## amorphous (Ta2O5)0.504(TiO2)0.211(SiO2)0.18(ZrO2)0.105
ML-r2SCAN+rVV10 results
remark: a learned potential made the glass
density: 6.4 g/cm³